formula & symmetry & functional & result \\
\hline
ZrSe$_{3}$(001) (P2$_{1}$/m) on top of MoSe$_{2}$(0001) (P6$_{3}$/mmc), fit 2 & - & ML-r2SCAN+rVV10 & interface dipole 0.0 eV \\
Y12Al3Ni6Ru6Rh & Pm & ML-r2SCAN meta-GGA & hydrostatic bulk modulus 98 GPa \\